Output of a DFT surrogate for known or invented materials

According to ML-r2SCAN, SrZn(SnO3)2 in R-3, no. 148 has a vibrational free energy at 200 K of 49.3 meV/atom.